# ML estimates for known or invented materials

hexagonal HoMn$_4$B in P6/mmm by ML-r²SCAN (remark: 4f moments left out) -> maximum local moment m$_{max}$ 3.47 μ_B
monoclinic Fe$_2$SiBi$_2$B$_2$O$_{10}$ in C2 by ML-r2SCAN+U -> maximum local moment m$_{max}$ 3.36 μ_B
monoclinic NaLi$_3$Cu$_4$As$_4$ in Cm by ML-r²SCAN -> maximum local moment m$_{max}$ 0.136 μ_B
triclinic MnTi$_{16}$Sn$_3$O$_{40}$ in P1 by ML-r2SCANh -> maximum local moment m$_{max}$ 2.53 μ_B